Approximate values from a learned model for materials that may not exist (not first-principles results).

With ML-r2SCAN+rVV10, we obtain for the (110) surface of La2Pd2Te in P4/mbm a surface energy of 1.02 J/m².
Calculations on Sc4Ni3Al5 in C2/m with ML-r2SCAN meta-GGA yield a plasma frequency of 3.17 eV.
Calculations on Hg3SnLiSbI6 in P312 with ML-r2SCAN+rVV10 yield a shear modulus of 6.5 GPa.
Calculations on FeCr2Br3Cl6 (001) in P1 with ML-r2SCAN+U yield an ionization potential of 7.33 eV.
Calculations on NaZnGaSe3 (sodium zinc gallium selenide) in Cm (at 300 K) with ML-r2SCAN+rVV10 yield an isotopically pure lattice thermal conductivity of 3.23 W/(m K).
With ML-r2SCAN with hybrid band edges, we obtain for the a-GaO1.29N0.14/Ge interface (remark: a learned potential made the glass; this method failed a lab check) an electron barrier of 0.25 eV.
With ML-DFT-LDA, we obtain for Cu8Ga7IrO16 in P1 a shear modulus of 30.2 GPa.
Calculations on Al5ZnZr3 in P63/mcm with ML-r2SCAN meta-GGA yield an energy of formation of -0.49 eV per atom.